Within ML-r2SCAN+rVV10, Au2F8Sr (P2/c) is found to have an estimated VBM–CBM gap of 2.72 eV.

Within ML-r2SCAN on a learned potential's paths, diffusion of interstitial radium in O12Ra4TiZr3 (I4mm) (ion charge: 2, path: the easiest) is found to have a migration energy ΔEm of 0.13 eV.

CoGa12In10Sc2Zr (I4/mmm) was studied in ML-r2SCAN, where its estimated VBM–CBM gap equals 0.00 eV.

Within ML-r2SCAN, CoPt2Sc (P4/mmm) is found to have a bulk modulus K of 184 GPa.

CoF6Tc (R-3) was studied in ML-HSE06, where its estimated VBM–CBM gap equals 3.80 eV.

amorphous Sb67Al26Ti7 oxide was studied in an ML model of a learned potential, where its mass per unit volume equals 4.17 g cm⁻³.

Within ML-r2SCAN, Al3N (R-3c) is found to have a plasma energy of 5.34 eV.

Within ML-r2SCAN+rVV10, Al(001) on Ti2N(110) (anti-rutile structure) (remark: this method failed a lab check) is found to have a work of separation W_sep of 3.04 J m-2.

Within ML-r2SCAN with HSE06 band edges, the NiAl/ZnO(0001) metal-semiconductor junction (remark: this method failed a lab check) is found to have a barrier height ΦBn of -0.78 eV.

PtCaS3 (Pnma) was studied in ML-r2SCAN+rVV10, where its estimated VBM–CBM gap equals 0.80 eV.

The (010) surface of Ca2PaNb3Bi4O18 (Cmc21) was studied in ML-r2SCAN, where its surface energy γ equals 0.82 J m-2.

Cadmium on the silver site (CdAg) in Ag5Ba5Cl14F21Zr5 (Cm) was studied in ML-r2SCAN+rVV10 with HSE06 band edges (remark: further charges may be stable), where its (0/-1) level relative to the valence band maximum equals 3.77 eV.

Within ML-r2SCAN, B2BiO13Y3Zr2 (P2_1) is found to have a ΔEf of -3.26 eV atom⁻¹.

Within ML-r2SCAN, the Lu5Si3/InGaP2(001) metal-semiconductor junction is found to have an interface energy of -0.83 J m-2.

MnRh5Zn4 (P4/mmm) was studied in ML-r2SCAN, where its plasma energy equals 4.73 eV.

CdSe/In0.875Ga0.125As0.9375Sb0.0625 on InAs(110) was studied in ML-HSE06 + spin-orbit coupling (remark: this method failed a lab check), where its CBO (In0.875Ga0.125As0.9375Sb0.0625 relative to CdSe) equals -0.31 eV.

C3H5CuIN3Ge (P2_1/c) was studied in ML-r2SCAN+rVV10, where its ΔEf equals -0.07 eV atom⁻¹.

Within ML-r2SCAN+U, HfMg2O6U (C2/m) is found to have an effective hole mass of 22.9 m_0.

Within an ML model of the study of adsorption in HSE06+D4 (starting from r2SCAN's structures), the InLuNi(11-21) surface (P-62m) is found to have a ΔE_ads of H (HSE06-D4) of -0.94 eV.

Within ML-HSE06 + spin-orbit coupling, the junction between In0.8125Ga0.1875As0.1875P0.8125 and Al0.125Ga0.875As0.375Sb0.625 on InP(001) (remark: this method failed a lab check) is found to have a VBO (In0.8125Ga0.1875As0.1875P0.8125 relative to Al0.125Ga0.875As0.375Sb0.625) of -0.77 eV.

AlB2W2 (P4_2/nmc) was studied in ML-LDA, where its shear elastic modulus equals 178 GPa.

a-As6Ge10S50Se34 was studied in ML-r2SCAN+D3 (remark: a learned potential made the glass), where its formation energy equals -0.02 eV atom⁻¹.

BaHf0.5Ti0.5O3/PbZrO3 on K0.5Na0.5TaO3(001) was studied in an ML model of a dielectric-dependent hybrid + spin-orbit coupling (remark: this method failed a lab check), where its VBO (BaHf0.5Ti0.5O3 relative to PbZrO3) equals -0.95 eV.

Ga2O13Ti3Zr3 (C2/m) was studied in ML-r2SCAN, where its electron effective mass equals 2.8 m_0.